Surrogate-model predictions

Crystal & Method & Remark & Ideal work of separation [J m-2] \\
\hline
Ba$_2$ZnBi$_2$(010) with a FeNi$_3$(100) overlayer & ML-predicted r2SCAN+rVV10 & this method failed a lab check: work of separation & 1.7 \\
SrHg(111) with a Pm(0001) overlayer & ML-predicted r2SCAN+rVV10 & - & 1.7 \\